Estimates, from a fitted model

Na2W0.97Mo0.03O4 — ML-estimated E_g: 4.81 eV
Rb2Ca3Si3O10 — ML-estimated E_g: 7.41 eV
Na0.97Li0.03O — ML-estimated E_g: 3.44 eV
La2HgO4 — ML-estimated E_g: 3.85 eV
GaBiTeCl4 (No. 82) — ML-estimated E_g: 1.22 eV
Sm2Ge0.06Si0.94TeO4 — ML-estimated E_g: 2.63 eV
RbY2CuSe4 — ML-estimated E_g: 1.65 eV
Na11Mn3Si2O20 — ML-estimated E_g: 0.80 eV